Estimated by a model fitted to DFT

Formula & System & Method & Remark & Transition level below conduction band (-4/-5) [eV] \\
\hline
orthorhombic Si2N2O & Ca_Si-Na_Si pair & estimated HSE06 & shallow levels aren't counted & 2.59 \\